1. monolayer WSe2 on ZrSiS: ML-r2SCAN+rVV10 work of separation without relaxation 0.31 J/m^2
2. Y (0001)/ZrS$_3$ monolayer junction: ML-r2SCAN+rVV10 work of separation without relaxation 5.94 J/m^2
3. In (001)/MoSe$_2$ monolayer junction: ML-r2SCAN+rVV10 work of separation without relaxation 0.41 J/m^2
4. monolayer TiS3 on NiSi2(110): ML-r2SCAN+rVV10 work of separation without relaxation 0.56 J/m^2